1. Zn₄Si (P4̄2₁c): ML-r2SCAN meta-GGA density of states at the Fermi level 0.214 per eV per atom
2. InCuY₂S₄ (Cmcm): ML-r2SCAN+rVV10 universal anisotropy index A^U 0.64
3. PtFHfOs (P4mm): ML-r2SCAN meta-GGA avg. Im ε_inter for λ from 800 to 2500 nm 16.5
4. HfSc₂Ca₃P₆ (C2/m): ML-r2SCAN meta-GGA spectral position of the reflectivity minimum 431 nm